Estimates, from a fitted model

Table. ML-estimated band gap [electron volts].
HoS3Tb, 2.24
Ba2CuSeO6, 2.58
OSeSi, 4.23
LiCAs, 2.42
Mg<sub>6</sub>TeSe<sub>5</sub>, 3.56
Mo<sub>0.4</sub>Ru<sub>0.6</sub>S<sub>1.95</sub>, 1.24
Ba<sub>2</sub>AlSmTe<sub>5</sub>, 1.42
BeS<sub>0.85</sub>O<sub>0.15</sub>, 4.51
CsSn0.2Ca0.8Br3, 4.04
Sr<sub>8</sub>Al<sub>10</sub>B<sub>12</sub>O<sub>41</sub>, 5.94
CdS<sub>0.9</sub>Se<sub>0.1</sub> (space group No. 186), 2.28
Si<sub>3</sub>H<sub>2</sub>O<sub>5</sub>, 8.36
Se<sub>0.75</sub>Te<sub>0.25</sub>O<sub>2</sub>, 3.70
AgAsO<sub>4</sub>, 2.02
CuHgTeCl, 1.86
HgCr<sub>2</sub>S<sub>3.2</sub>Se<sub>0.8</sub>, 1.19
HoPt<sub>3</sub>S<sub>4</sub>, 1.01
AgBi<sub>0.2</sub>Sb<sub>0.8</sub>Se<sub>2</sub>, 0.61
In1.99Pb0.01O3, 3.28
Lu<sub>0.6</sub>Dy<sub>0.4</sub>VO<sub>4</sub>, 3.63
Br<sub>4</sub>HgLi<sub>2</sub>, 3.47
LiInI<sub>3</sub> (space group No. 12), 2.24
Rb<sub>2</sub>CdGe<sub>3</sub>S<sub>8</sub>, 3.03
Be<sub>0.1</sub>Mn<sub>0.9</sub>O, 3.75
ZnCu2SnSe2S2, 1.28
NiO<sub>0.94</sub>S<sub>0.06</sub> (space group No. 166), 3.29
ScGaNiO4, 3.71
Y<sub>2</sub>V<sub>0.25</sub>P<sub>0.75</sub>ZnO<sub>6</sub>, 3.28
Sr<sub>3</sub>Al<sub>2</sub>P<sub>4</sub>, 1.98
MgAs (space group No. 61), 1.16
Tm<sub>2</sub>Zn<sub>2</sub>SiO<sub>7</sub>, 5.06
Zr<sub>0.1</sub>Ti<sub>0.9</sub>S<sub>3</sub>, 1.07